Values estimated by a neural network for known or invented materials (not first-principles results):

formula & symmetry & method & result \\
\hline
ordered Zn₀.₅Cd₀.₅SiAs₂(121) slab & I4̄, #82 & ML-r²SCAN & ionization potential 5.32 eV \\
Nb-Ag-Au compound NbAgAu₄ & P4/mmm, #123 & ML-r²SCAN & shear modulus G 33.0 GPa \\